# Approximate values from a learned model

According to ML-r2SCAN and r2SCAN+rVV10, triclinic C8H6ClI in P1, no. 1 has an ion-clamped dielectric constant of 3.27. At the ML-r2SCAN level, Y4PtSn8 in Pmm2 shows a predicted bandgap energy of 0.00 eV. At the ML-r2SCAN+rVV10 level, rhombohedral Sr3P2O8(0001) on top of cubic Fe(110) (remark: this method failed a lab check) shows an ideal work of separation of 0.83 J m-2. According to ML-HSE06, tetragonal YCdCr2O8 in I-4m2, no. 119 has a predicted bandgap energy of 1.51 eV. At the ML-r2SCAN+rVV10 with HSE06 band edges level, CuAu(101) on Ca-ended CaZrO3(010) (orthorhombic perovskite structure) shows a φ_Bn of 2.45 eV. According to ML-HSE06, the (110) surface of ClO2H in P212121 (from the bulk band edges) has an ionization energy of 8.43 eV. According to ML-r2SCAN, a Mo3V/HfO2 gate stack (remark: a learned potential made the glass) has an unrelaxed work of separation of 2.82 J m-2. At the ML-DD-RSH-CAM level, a Ni-on-In antisite defect in orthorhombic InRbNi2 in Pna21, no. 33 (remark: further charges may be stable) shows a (0/1-) CTL above the VBM of 0.89 eV. At the ML-HSE06 level, orthorhombic FrCoRhF6 in Imma, no. 74 shows a predicted bandgap energy of 2.95 eV. According to ML-r2SCAN, dilute-limit Au incorporation in fcc Pt has an enthalpy of dissolution of the solute from its elemental form of 0.22 eV. At the ML-r2SCAN+rVV10 level, a monoclinic Bi4As2Se9(10-1) slab in C2/c, no. 15 (from the bulk band edges) shows an ionization energy of 5.19 eV. According to ML-HSE06, the (11-1) surface of Cs4Bi2O5 in P-1 (from the bulk band edges) has an ionization energy of 3.86 eV. At the ML-r2SCAN+rVV10 level, amorphous hafnium titanium oxynitride (Hf0.9Ti0.1O0.839N0.774) (remark: a learned potential made the glass) shows an E-modulus of 166 GPa. According to ML-r2SCAN+U, a cubic NaTl2AgF6(110) slab in Fm-3m, no. 225 has an ionization energy of 6.53 eV. At the ML-r2SCAN level, a largely disordered FeY/HfO2 gate stack (remark: a learned potential made the glass) shows an unrelaxed work of separation of 3.86 J m-2. At the ML-r2SCAN level, the Te_W–W_Te double antisite in orthorhombic WTeO6 in Amm2, no. 38 (charge: 0) shows a defect formation energy E_form of a closely spaced antisite pair of 0.06 eV. According to ML-r2SCAN, cubic ScCoRuIn in F-43m, no. 216 has a plasma frequency of 3.04 eV. At the ML-HSE06 level, a Fr-on-K antisite defect in monoclinic FrK4H5 in C2/m, no. 12 (remark: further charges may be stable) shows a (1+/0) CTL above the VBM of 0.71 eV. According to ML-r2SCAN+rVV10 on a learned potential's paths, V_S migration in orthorhombic BaSrY2S5 in Pbam, no. 55 (ion charge: -2, path: the easiest) has a migration barrier of 1.08 eV. At the ML-r2SCAN level, melt-quenched amorphous Sb₂₂Si₁₂Te₆₆ (remark: a learned potential made the glass) shows an ε(0) of 27.1. At the ML-r2SCAN level, a crystalline Hf3NbN4/Al2O3 gate stack, interfacial oxygen 4.5 nm⁻² (remark: a learned potential made the glass) shows an unrelaxed work of separation of 4.60 J m-2. At the ML-r2SCAN level, amorphous Si0.73Ti0.27Ox (remark: a learned potential made the glass) shows a ΔE_f of -2.94 eV per atom. According to ML-r2SCAN, tetragonal K3PdH5 in P4/mbm, no. 127 has a shear modulus of 10.3 GPa. At the ML-r2SCAN+U level, rhombohedral Ni3BIO8 in R-3m, no. 166 shows a hole mass of 6.2 m₀.